Every entry in this file is a machine-learned estimate of what the listed functional would return, not a calculated or measured result. Some random noise has been added.

For a system consisting of Ir(111) on rock salt-type KCl(001) with hydrogen at a dose of 5.1e14 cm^-2 trapped beneath the film (remark: this method failed a lab check: a work of adhesion's change between two substrates), the estimated r²SCAN+rVV10 relaxed work of separation (cost per unit area of detaching the film, with the impurity on the more favourable face) is 0.42 J m-2.
At the estimated hybrid DFT (HSE06) level, the pairing energy (neutral pair from neutral constituents, positive = bound) for a complex of an interstitial vanadium atom and an interstitial scandium atom in bixbyite diindium trioxide is -0.34 eV.
The entry for Si on Ge's site next to interstitial Cl in diamond-cubic Ge (Fd-3m) records the estimated hybrid DFT (HSE06) E$_b$ (neutral defects, energy released on pairing) as 0.1 eV.
In the case of the vacancy-dopant cluster S2V in diamond-cubic Ge (Fd-3m) with chlorine at an interstitial site attached (remark: all defects neutral), the binding energy of the added interstitial from estimated hybrid DFT (HSE06) is 3.4 eV.
Within estimated DFT (r2SCAN), the interfacial segregation energy for one titanium atom in an interstitial position at the junction of Ni2Ge and Si(110) (remark: an idealized interface) comes to -2.2 eV.
In the estimated hybrid DFT (HSE06) description of a defect pair in 1L MoTe2 with one vanadium atom in place of a host Te atom next to a single calcium atom replacing Te, the pair binding energy (neutral charge states, negative if unbound) is 0.4 eV.
The estimated hybrid DFT (HSE06) prediction for the Eb for neutral pair from neutral constituents (positive = bound) of a Cr_i-S_Si pair in zincblende SiGe (F-43m, chemically ordered alloy) is about 1.1 eV.
According to estimated DFT (r2SCAN), the interface segregation energy (lowest-energy interface site minus semiconductor bulk site) for the vanadium interstitial in the interfacial region of Mo3Ge/Si(110) (remark: an idealized interface) equals -2.5 eV.
System: aluminum substituting for Si at the boundary between Si(001) and a film of a-SiO1.22N0.52 (remark: an idealized interface; a learned potential made the glass); functional: estimated DFT (r2SCAN); bulk-to-interface transfer energy (dopant energy at the best interface site minus that in the semiconductor): -1.1 eV.
Applied to rock salt-type VN(001) coated with Pt(111), with an amount of fluorine equivalent to 0.43 ML at the boundary (remark: this method has passed no lab check, and failed one on pairs that react), estimated r²SCAN+rVV10 gives the work of separation (relaxed separated slabs minus the joined interface, per unit area, with the impurity on its preferred side) as about 0.70 J m-2.
Property: complex binding energy (neutral defects, > 0 is attractive); system: the complex formed by Fe incorporated on the Si sublattice and Sn incorporated on the Si sublattice (Fe$_{\mathrm{Si}}$–Sn$_{\mathrm{Si}}$) in zinc-blende Si$_{0.5}$Ge$_{0.5}$ (long-range-ordered alloy); estimated hybrid DFT (HSE06) value: 0.3 eV.
The pair binding energy (neutral defects, positive if bound) that estimated hybrid DFT (HSE06) assigns to the (H_i + C_Zn) complex in ZnTe is 3.04 eV.
Within estimated hybrid DFT (HSE06), the pair binding energy for neutral pair from neutral constituents (isolated defects minus complex) for a complex of F on a lattice site and Fe in an interstitial position in germanium (Ge) comes to 2.1 eV.
For the binding energy (positive if they attract) (between neutral defects) for the hafnium-iron pair (Hf_{C}–Fe_{i}) in cubic C (Fd-3m), the estimated hybrid DFT (HSE06) value is 3.1 eV.
